Surrogate-model predictions

| Compound | Method | Remark | Result |
|---|---|---|---|
| Pbcn W2C(101) grown on Pm-3m LaPd3(111) | estimated r2SCAN+rVV10 | - | interface separation energy 3.07 J/m² |
| I-4m2 KGa3(112) grown on P4/nmm BaZrN2(001) | estimated r2SCAN+rVV10 | - | interface separation energy 0.93 J/m² |
| P6_3/mmc Ti2GaN(10-10) grown on Pm-3m ErMg(110) | estimated r2SCAN+rVV10 | - | interface separation energy 1.96 J/m² |
| I4/mcm CuAl2(101) grown on Pmmn Cu3Al(100) | estimated r2SCAN+rVV10 | - | interface separation energy 2.84 J/m² |
| Pm-3m Cu3Au(100) grown on P-3m1 CaMg2Bi2(10-11) | estimated r2SCAN+rVV10 | this method failed a lab check: work of separation | interface separation energy 1.45 J/m² |
| Pm-3m AuZn(110) grown on R-3 Ba2BiSbO6(11-20) | estimated r2SCAN+rVV10 | this method failed a lab check: work of separation | interface separation energy 1.14 J/m² |
| P-6m2 LiPd(0001) grown on Pm-3m YB6(110) | estimated r2SCAN+rVV10 | - | interface separation energy 2.64 J/m² |
| P6_3/mmc Tm(10-11) grown on Fm-3m RbBr(110) | estimated r2SCAN+rVV10 | this method failed a lab check: work of separation | interface separation energy 0.62 J/m² |
| Cmcm Hf3AlN(001) grown on I4/mcm Co2B(101) | estimated r2SCAN+rVV10 | - | interface separation energy 4.31 J/m² |
| Bi(0001)–Nb-terminated Nb2AlC(0001) interface | estimated r2SCAN+rVV10 | this method has passed no lab check, and failed one on pairs that react | work of interfacial separation per unit area 2.13 J/m² |
| P-3m1 Zr5Te6(10-10) grown on Fm-3m Co2MnGe(111) | estimated r2SCAN+rVV10 | - | interface separation energy 2.71 J/m² |
| C2/c Pd5B2(100) grown on Cmmm Ta5B6(010) | estimated r2SCAN+rVV10 | - | interface separation energy 4.19 J/m² |
| P4_2/nmc HfO2(101) grown on R-3m Sb2Te2Se(0001) | estimated r2SCAN+rVV10 | - | interface separation energy 0.35 J/m² |
| C2/m Pt3Si(10-1) grown on Fm-3m PbTe(110) | estimated r2SCAN+rVV10 | this method failed a lab check: work of separation | interface separation energy 1.3 J/m² |
| P4/mmm TiAl(001) grown on P6_3mc CuI(0001)B | estimated r2SCAN+rVV10 | this method failed a lab check: work of separation | interface separation energy 1.91 J/m² |
| P6_3/mmc Co(10-11) grown on Fmmm Cs2P3(001) | estimated r2SCAN+rVV10 | this method failed a lab check: work of separation | interface separation energy 0.38 J/m² |